# ML estimates for materials that may not exist

Formula & Functional & Remark & Result \\
\hline
amorphous aluminum yttrium lanthanum silicon oxide (Y/(Al+Y+La+Si) = 0.28, La/(Al+Y+La+Si) = 0.12, Si/(Al+Y+La+Si) = 0.1) & ML-r²SCAN & a learned potential made the glass & predicted gap with tail states 4.29 eV \\
amorphous Si-Ti-O (cation ratio Si:Ti = 89:11) & ML-HSE & a learned potential made the glass & predicted gap with tail states 5.42 eV \\
amorphous SrSiTiON (18.1 at.% Sr, 16 at.% Si, 9.1 at.% Ti, 34.1 at.% O and 22.7 at.% N) & ML-r²SCAN & a learned potential made the glass & predicted gap with tail states 2.50 eV \\
amorphous Ga–Ge–As–Te–S (11 at.% Ga, 13 at.% Ge, 7 at.% As, 61 at.% Te and 8 at.% S) & ML-r²SCAN+D3 & a learned potential made the glass & predicted gap without tail states 1.03 eV \\
amorphous Ge–Sb–Te (42 at.% Ge, 17 at.% Sb and 41 at.% Te) & ML-HSE & a learned potential made the glass & predicted gap without tail states 1.20 eV \\
amorphous Ge–Sb–Te–Se (31 at.% Ge, 16 at.% Sb, 28 at.% Te and 25 at.% Se) & ML-HSE & a learned potential made the glass & predicted gap without tail states 1.44 eV \\
amorphous Ge–As–Sb–Se (6 at.% Ge, 4 at.% As, 11 at.% Sb and 79 at.% Se) & ML-HSE & a learned potential made the glass & predicted gap without tail states 1.92 eV \\
amorphous silicon yttrium aluminum oxide (Y/(Si+Y+Al) = 0.43, Al/(Si+Y+Al) = 0.11) & ML-HSE & a learned potential made the glass & predicted gap with tail states 5.69 eV \\
amorphous aluminum silicon tantalum lanthanum oxide (Si/(Al+Si+Ta+La) = 0.32, Ta/(Al+Si+Ta+La) = 0.23, La/(Al+Si+Ta+La) = 0.04) & ML-HSE & a learned potential made the glass & predicted gap with tail states 5.08 eV \\
amorphous Ge–Sb–Te (43 at.% Ge, 22 at.% Sb and 35 at.% Te) & ML-HSE & a learned potential made the glass & predicted gap without tail states 1.22 eV \\
amorphous Ge45Si11S28Te16 & ML-HSE & a learned potential made the glass & predicted gap without tail states 1.67 eV \\
amorphous silicon strontium oxide (Sr/(Si+Sr) = 0.17) & ML-r²SCAN & a learned potential made the glass & predicted gap with tail states 4.37 eV \\
amorphous S56Sc38Zr6 oxynitride with 7% N & ML-HSE & a learned potential made the glass & predicted gap with tail states 4.75 eV \\
amorphous SiAlON (23.6 at.% Si, 15.1 at.% Al, 44.1 at.% O and 17.2 at.% N) & ML-HSE & a learned potential made the glass & predicted gap with tail states 4.65 eV \\
amorphous strontium magnesium silicon oxide (Mg/(Sr+Mg+Si) = 0.19, Si/(Sr+Mg+Si) = 0.08) & ML-r²SCAN & a learned potential made the glass & predicted gap with tail states 3.13 eV \\
amorphous silicon indium oxide (In/(Si+In) = 0.05) & ML-r²SCAN & a learned potential made the glass & predicted gap with tail states 4.80 eV \\
amorphous SiYLaON (19.3 at.% Si, 15.5 at.% Y, 3 at.% La, 53.4 at.% O and 8.7 at.% N) & ML-r²SCAN & a learned potential made the glass & predicted gap with tail states 3.81 eV \\
amorphous Ga–Ge–Sb (12 at.% Ga, 32 at.% Ge and 56 at.% Sb) & ML-r²SCAN+D3 & a learned potential made the glass & predicted gap without tail states 1.12 eV \\
amorphous SiAlTaON (23.3 at.% Si, 7.4 at.% Al, 6.3 at.% Ta, 42.2 at.% O and 20.8 at.% N) & ML-HSE & a learned potential made the glass & predicted gap with tail states 3.59 eV \\
amorphous Ge–Si–Sb–Te–Se (26 at.% Ge, 8 at.% Si, 6 at.% Sb, 9 at.% Te and 51 at.% Se) & ML-r²SCAN+D3 & a learned potential made the glass & predicted gap without tail states 1.57 eV \\
amorphous Ge–Sb–Se (29 at.% Ge, 21 at.% Sb and 50 at.% Se) & ML-HSE & a learned potential made the glass & predicted gap without tail states 1.69 eV \\
amorphous SiAlLaON (26.5 at.% Si, 5.6 at.% Al, 5.2 at.% La, 49.5 at.% O and 13.2 at.% N) & ML-r²SCAN & a learned potential made the glass & predicted gap with tail states 3.50 eV \\
amorphous Sc47Si31Ta22 oxide & ML-HSE & a learned potential made the glass & predicted gap with tail states 5.19 eV \\
amorphous Ge–As–Sb–S (80 at.% Ge, 10 at.% As, 2 at.% Sb and 8 at.% S) & ML-HSE & a learned potential made the glass & predicted gap without tail states 1.49 eV \\
amorphous Si–Sb–S (11 at.% Si, 20 at.% Sb and 69 at.% S) & ML-HSE & a learned potential made the glass & predicted gap without tail states 2.55 eV \\
amorphous LaSiSrYON (19.2 at.% La, 16.1 at.% Si, 2.7 at.% Sr, 1.2 at.% Y, 51.7 at.% O and 9.1 at.% N) & ML-r²SCAN & a learned potential made the glass & predicted gap with tail states 3.50 eV \\
amorphous silicon yttrium aluminum titanium oxide (Y/(Si+Y+Al+Ti) = 0.29, Al/(Si+Y+Al+Ti) = 0.24, Ti/(Si+Y+Al+Ti) = 0.11) & ML-r²SCAN & a learned potential made the glass & predicted gap with tail states 3.44 eV \\
amorphous Si61Y39 oxynitride with 30% N & ML-HSE & a learned potential made the glass & predicted gap with tail states 4.53 eV \\
amorphous Si18Ga8Se50S24 & ML-HSE & a learned potential made the glass & predicted gap without tail states 2.53 eV \\
amorphous Si–S (24 at.% Si and 76 at.% S) & ML-HSE & a learned potential made the glass & predicted gap without tail states 3.73 eV \\
amorphous Ge12Si5Se53S30 & ML-HSE & a learned potential made the glass & predicted gap without tail states 2.62 eV \\
amorphous Si97Sr3 oxynitride with 33% N & ML-HSE & a learned potential made the glass & predicted gap with tail states 4.51 eV \\